Surrogate-model predictions for known or invented materials (not simulated directly):

- bilayer TaFeTe4: ML-r²SCAN+rVV10 (remark: this method failed a lab check) separation energy per unit area 0.360 J/m2
- Y2BiNbO8 (Cmmm), at 300 K: ML-r2SCAN k_L (no isotope scattering) 8.7 W/(m·K)